Machine-learning estimates, not calculations

At the ML-predicted HSE06 level, the F-Zn pair (FC–ZnSi) in 4H-SiC shows a pair binding energy for neutral defects (> 0 is attractive) of 5.72 eV.

At the surrogate HSE06 level, interstitial Be next to interstitial N in diamond cubic Si [Fd-3m] shows a pair binding energy for neutral defects (> 0 is attractive) of 1.74 eV.

At the ML-predicted HSE06 level, the Ge-Sn pair (Ge_Sn–Snᵢ) in romarchite (SnO) shows a pair binding energy for Ge_Sn⁰ + Snᵢ²⁺ ⇌ (Ge_Sn–Snᵢ)²⁺ (> 0 is attractive) of 0.42 eV.

At the ML-estimated HSE06 level, the C-Se pair (CO–SeO) in hexagonal La₂O₃ [No. 164] shows a pair binding energy for C_O²⁺ + Se_O⁰ ⇌ (C_O–Se_O)²⁺ (> 0 is attractive) of 1.33 eV.

According to ML-predicted HSE06, the F-Sn pair (FN–SnGa) in GaN has a pair binding energy for F_N⁰ + Sn_Ga¹⁺ ⇌ (F_N–Sn_Ga)¹⁺ (> 0 is attractive) of 1.11 eV.

According to ML-estimated HSE06, the Be-Zr pair (BeIn–ZrIn) in c-In₂O₃ has a pair binding energy for neutral defects (> 0 is attractive) of 1.99 eV.

According to ML-HSE06, the Ag-N pair (AgHf–NO) in ferroelectric orthorhombic HfO₂ has a pair binding energy for Ag_Hf²⁻ + N_O¹⁺ ⇌ (Ag_Hf–N_O)¹⁻ (> 0 is attractive) of 1.99 eV.

According to ML-predicted HSE06, the Cl-Fe pair (ClO–FeAl) in α-Al₂O₃ [No. 167] has a pair binding energy for EF at midgap (> 0 is attractive) of 0.84 eV.

According to ML-predicted HSE06, the Sc-H pair (Sc_In–Hᵢ) in ZnGaInO₄ [No. 10] (an ordered alloy) has a pair binding energy for Sc_In⁰ + Hᵢ¹⁺ ⇌ (Sc_In–Hᵢ)¹⁺ (> 0 is attractive) of 0.19 eV.

At the surrogate HSE06 level, the Si-Ti pair (SiB–TiB) in cubic BAs shows a pair binding energy for neutral defects (> 0 is attractive) of 0.14 eV.

At the surrogate HSE06 level, the Sc-N pair (Sc_Mg–Nᵢ) in MgO shows a pair binding energy for Sc_Mg¹⁺ + Nᵢ²⁺ ⇌ (Sc_Mg–Nᵢ)³⁺ (> 0 is attractive) of -0.93 eV.

According to ML-estimated HSE06, the Mg-Mg pair (MgW–MgW) in 2H-WSe₂ has a pair binding energy for Mg_W¹⁻ + Mg_W⁰ ⇌ (Mg_W–Mg_W)¹⁻ (> 0 is attractive) of 1.35 eV.

According to ML-estimated HSE06, Sr on Ga's site next to interstitial O in β-Ga2O3 [C2/m] has a pair binding energy for Sr_Ga¹⁻ + Oᵢ⁰ ⇌ (Sr_Ga–Oᵢ)¹⁻ (> 0 is attractive) of 0.48 eV.

According to ML-estimated HSE06, the F-Te pair (FO–TeO) in wurtzite BeO has a pair binding energy for EF at midgap (> 0 is attractive) of 0.51 eV.

At the ML-estimated HSE06 level, Na on Si's site next to interstitial vanadium (V, which isn't a vacancy) in α-quartz SiO2 [P3221] shows a pair binding energy for Na_Si³⁻ + vanadiumᵢ⁰ ⇌ (Na_Si–vanadiumᵢ)³⁻ (> 0 is attractive) of 1.5 eV.

According to surrogate HSE06, the Ag-P pair (AgB–PB) in BN [No. 216] has a pair binding energy for Ag_B²⁻ + P_B²⁺ ⇌ (Ag_B–P_B)⁰ (> 0 is attractive) of 2.86 eV.

At the ML-predicted HSE06 level, the Si-Ta pair (SiGe–TaGe) in α-quartz GeO₂ shows a pair binding energy for EF at midgap (> 0 is attractive) of 0.06 eV.

At the ML-estimated HSE06 level, the Al-Ga pair (AlGe–GaGe) in zinc-blende SiGe (an ordered alloy) shows a pair binding energy for Al_Ge¹⁻ + Ga_Ge¹⁻ ⇌ (Al_Ge–Ga_Ge)²⁻ (> 0 is attractive) of -0.34 eV.

According to ML-estimated HSE06, the Hf-Li pair (HfSi–LiSi) in beta-Si₃N₄ has a pair binding energy for Hf_Si⁰ + Li_Si¹⁻ ⇌ (Hf_Si–Li_Si)¹⁻ (> 0 is attractive) of 0.81 eV.

According to ML-HSE06, the B-Na pair (B_C–Naᵢ) in cubic diamond (C) has a pair binding energy for neutral defects (> 0 is attractive) of 6.55 eV.

According to ML-predicted HSE06, the Ta-Zn pair (TaZr–ZnZr) in monoclinic ZrO₂ has a pair binding energy for Ta_Zr¹⁺ + Zn_Zr¹⁻ ⇌ (Ta_Zr–Zn_Zr)⁰ (> 0 is attractive) of 0.39 eV.

According to surrogate HSE06, the Si-Be pair (Si_Hf–Beᵢ) in HfSiO₄ [No. 141] has a pair binding energy for EF at the VBM (> 0 is attractive) of 0.34 eV.

At the ML-HSE06 level, the Be-F pair (Be_In–Fᵢ) in InP shows a pair binding energy for EF at the VBM (> 0 is attractive) of 0.89 eV.

At the estimated HSE06 level, the F-Ge pair (FO–GeSn) in rutile SnO₂ shows a pair binding energy for F_O¹⁺ + Ge_Sn⁰ ⇌ (F_O–Ge_Sn)¹⁺ (> 0 is attractive) of 0.16 eV.

According to surrogate HSE06, Nb on Mo's site next to Si on S's site in 2H-MoS2 [P63/mmc] has a pair binding energy for Nb_Mo¹⁻ + Si_S⁰ ⇌ (Nb_Mo–Si_S)¹⁻ (> 0 is attractive) of -0.11 eV.

At the ML-predicted HSE06 level, the Cl-N pair (ClTe–NTe) in CdTe shows a pair binding energy for EF at midgap (> 0 is attractive) of 0.34 eV.

According to ML-estimated HSE06, the As-Ga pair (AsN–GaAl) in AlN has a pair binding energy for neutral defects (> 0 is attractive) of 0.14 eV.

At the ML-predicted HSE06 level, the Ag-S pair (AgGa–SAs) in GaAs shows a pair binding energy for Ag_Ga²⁻ + S_As¹⁺ ⇌ (Ag_Ga–S_As)¹⁻ (> 0 is attractive) of 1.04 eV.

At the ML-predicted HSE06 level, the Cl-O pair (Clᵢ–Oᵢ) in cubic Sc₂O₃ shows a pair binding energy for Clᵢ⁰ + Oᵢ²⁻ ⇌ (Clᵢ–Oᵢ)²⁻ (> 0 is attractive) of 0.41 eV.

According to surrogate HSE06, Fe on Zn's site next to interstitial Cu in zinc-blende ZnS [F-43m] has a pair binding energy for EF at midgap (> 0 is attractive) of 0.35 eV.

At the ML-estimated HSE06 level, As on Zn's site next to La on Zn's site in wurtzite ZnO [P63mc] shows a pair binding energy for EF at midgap (> 0 is attractive) of -0.37 eV.

At the surrogate HSE06 level, the Be-Mg pair (BeSi–MgSi) in sinoite (Si₂N₂O) shows a pair binding energy for Be_Si¹⁻ + Mg_Si¹⁻ ⇌ (Be_Si–Mg_Si)²⁻ (> 0 is attractive) of 0.43 eV.